# Machine-learning estimates (not first-principles results)

ML-DFT-r2SCAN predicts that the (310) surface plane of IrTiWO$_{5}$N (Pna2$_{1}$) has an ionization potential of 5.49 eV.
ML-DFT-r2SCAN gives the (100) surface plane of CaNi$_{2}$WO$_{6}$ (Amm2) an ionization potential of 4.98 eV.
ML-DFT-r2SCAN gives the (201) surface plane of ZnTa$_{2}$O$_{6}$ (Pnma) an ionization potential of 7.11 eV.
ML-r²SCAN+rVV10 gives the (101) surface of SiB2P4 (I-4) an ionization potential of 5.32 eV.